According to ML-DFT-r2SCAN, RbAlTi3O8 (P2/c) has a formation enthalpy with spin-orbit coupling of -3.22 eV atom⁻¹.
According to ML-DD-r2SCANH with spin-orbit coupling, Co2Sn3S3 (R-3) has a DD-r2SCANH minimum direct gap minus fundamental gap of 0.060 eV.
At the ML-DFT-HSE06 level, triclinic MnC12O4H8Se2Cl2 (P-1) shows an electronic zero-frequency reflectivity R(0) of 0.080.
According to ML-r2SCANh, monoclinic CsSO3Cl (P21/c) has a predicted band gap with SOC of 6.09 eV.
At the ML-DFT-r2SCAN level, Mo2Co21B6 (Pbam) shows a resistivity–mean free path product (ρλ) of 19.8 ×10⁻¹⁶ Ω m².
At the ML-DFT-r2SCAN level, orthorhombic Pd3Sc2 (Cmcm) shows a net magnetic moment μ of 0.000 μB/atom.
At the ML-HSE06+D3, of the electrons alone, at long wavelengths level, rhombohedral Bi2BaO4 (R-3m) shows a birefringence Δn of 0.166.
According to ML-DFT-r2SCAN, tetragonal Sc3Li7Sb3Se6O6 (P4/nmm) has a volume of 16.2 Å^3/atom.
According to ML-DFT-r2SCAN, Sc12As4PSO6 (C2/m) has an imaginary part of the dielectric constant at a wavelength of 633 nm of 5.1.
According to ML-DFT-r2SCAN, tetragonal In3PdSc4 (I4/mmm) has a θ_D of 270 K.
At the ML-r2SCAN+rVV10 level, trigonal Ga2Nb3ZrC2 (P3m1) shows a DOS at E_F of 0.361 per eV per atom.
According to ML-DD-r2SCANH with spin-orbit coupling, cubic Ru6Bi2Sc6Lu6O33 (Fd-3m) has a DD-r2SCANH minimum direct gap minus fundamental gap of 0.024 eV.